| crystal | symmetry | system | theory | remark | result |
|---|---|---|---|---|---|
| NiLaMoO$_{6}$ | P4$_{2}$nm | - | ML-HSE | - | high-frequency dielectric constant 6.39 |
| V4Ga3B4Te2W2 | P4/mnc | (111) surface | ML-r²SCAN | - | work function φ 4.39 eV |
| P4/nmm ThOTe(001)/P4mm BaTiO$_{3}$(100) heterojunction | - | - | ML-r²SCAN+rVV10 with HSE06 band edges | - | hole barrier from ThOTe into BaTiO$_{3}$ 1.05 eV |
| R$\bar{3}$m MoB$_{2}$(01$\bar{1}$2) deposited on P6$_{3}$/mmc YSF(0001) | - | - | ML-r²SCAN+rVV10 with HSE06 band edges | this method failed a lab check | n-type barrier height 0.93 eV |
| a-Si$_{0.14}$Se$_{0.06}$S$_{0.8}$ | - | - | an ML model of a learned potential | - | ρ 1.94 g/cm3 |
| La6Pu3S10O5 | I4cm | - | ML-r²SCAN | - | electron band mass 15.0 m0 |
| amorphous Si49B35P16 oxide | - | - | ML-r²SCAN+rVV10 | a learned potential made the glass | ρ 2.15 g/cm3 |
| BPF$_{6}$ | C2/c | F vacancy | ML-DD-RSH-CAM | further charges may be stable | ε(0/−1) − E$_{v}$ 7.38 eV |
| NiCd$_{3}$Te$_{4}$ | P$\bar{4}$3m | at 300 K | ML-r²SCAN+rVV10 | - | lattice thermal conductivity κ$_{pure}$ of isotopically pure material 2.84 W m-1 K-1 |
| ZrNbO$_{4}$ | C2/c | - | ML-HSE | - | high-frequency dielectric constant 5.63 |
| CaAsBr | P2$_{1}$/m | - | ML-r²SCAN+rVV10 | - | plasma frequency 1.10 eV |
| Mg$_{6}$ZnAlSbTe$_{7}$ | Pmn2$_{1}$ | Zn vacancy | ML-DD-RSH-CAM | further charges may be stable | ε(0/−1) − E$_{v}$ 0.99 eV |
| NaH$_{2}$PO$_{4}$ | Pbam | - | ML-HSE | - | predicted E$_{g}$ 7.36 eV |
| W(110) on N-ended Ta$_{2}$N($\bar{1}$2$\bar{1}$1) (ε-Fe2N structure) | - | - | ML-r²SCAN+rVV10 | this method failed a lab check | ideal work of separation 4.41 J m-2 |
| CuAl$_{2}$ on a ZnO(0001) substrate | - | - | ML-r²SCAN | - | interfacial energy -3.90 J m-2 |
| junction between HgCdSe (Hg fraction 0.625) and InGaP (In fraction 0.1875) on GaSb(001) | - | - | ML-HSE06 with spin–orbit coupling | this method failed a lab check | electron barrier from Hg$_{0.625}$Cd$_{0.375}$Se into In$_{0.1875}$Ga$_{0.8125}$P 0.82 eV |
| amorphous Ta39W34In27 oxide | - | - | ML-r²SCAN+rVV10 | a learned potential made the glass | Young's modulus 62 GPa |
| HfSe$_{2}$ monolayer in contact with Pt(100) | - | - | ML-r²SCAN+rVV10 | - | energy per unit area to separate the interface into unrelaxed slabs 1.46 J m-2 |
| Sn$_{2}$MoF$_{8}$ | P$\bar{1}$ | - | ML-r²SCAN+U | - | hole eff. mass 3.8 m0 |
| MnZn$_{6}$Ni | P4/mmm | - | ML-r²SCAN | - | B$_{0}$ 110 GPa |
| Y$_{3}$Ti$_{4}$Fe$_{2}$As$_{6}$ | C2/c | (001) surface | ML-BEEF-vdW, on RPBE's structures | - | adsorption energy ΔE_N calculated with the BEEF-vdW functional -1.01 eV |
| a-Si$_{0.18}$As$_{0.23}$Te$_{0.18}$Se$_{0.41}$ | - | - | an ML model of a learned potential | - | ρ 3.93 g/cm3 |
| Pmc2$_{1}$ ScAlN$_{2}$(110) [wurtzite (10-10)] deposited on P6$_{3}$/mcm Sc$_{5}$Si$_{3}$(0001), coincidence cell 2 | - | - | ML-r²SCAN+rVV10 | this method failed a lab check | ideal work of separation 2.32 J m-2 |
| Dy2Nb3Si4 | P21/c | (100) surface | ML-r²SCAN | - | surface energy σ 1.69 J m-2 |
| ordered Hf$_{0.5}$Ti$_{0.5}$O$_{2}$ | I4$_{1}$/amd | - | ML-r²SCAN | - | modulus of rigidity 61 GPa |
| V$_{6}$MnAl | Pm$\bar{3}$ | (110) surface | ML-r²SCAN | - | surface energy σ 2.82 J m-2 |
| Li$_{5}$AlMgSn$_{5}$O$_{16}$ | C222$_{1}$ | - | ML-r²SCAN | - | enthalpy of formation -2.04 eV atom⁻¹ |
| junction between InAlSb (In fraction 0.125) and AlGaSb (Al fraction 0.875) on Al$_{0.5625}$Ga$_{0.4375}$Sb(001) | - | - | ML-HSE06 with spin–orbit coupling | this method failed a lab check | electron barrier from In$_{0.125}$Al$_{0.875}$Sb into Al$_{0.875}$Ga$_{0.125}$Sb 0.00 eV |
| Na$_{5}$CuO$_{2}$(CO$_{3}$) | Pmm2 | - | ML-r²SCAN | - | electron band mass 0.75 m0 |
| largely disordered Al$_{3}$Ru/Al$_{2}$O$_{3}$ | - | - | ML-r²SCAN | a learned potential made the glass | work per unit area to separate the interface without relaxation 2.16 J m-2 |
| In | I4/mmm | La in dilute solid solution | ML-r²SCAN | - | enthalpy of solution from the pure element -1.88 eV |
| NZP-type NaZr$_{2}$(AsO$_{4}$)$_{3}$ | - | - | ML-r²SCAN | - | high-frequency dielectric constant 2.99 |